Estimated by a model fitted to DFT

compound; theory; remark; work of interfacial separation [J/m^2]
film of Cu3Au(111) on Ge2ON2(010); ML-predicted r2SCAN+rVV10; this method failed a lab check: work of separation; 1.7
Fd-3m YNi2(110) on Cmcm HfSi2(010); ML-predicted r2SCAN+rVV10; -; 4.1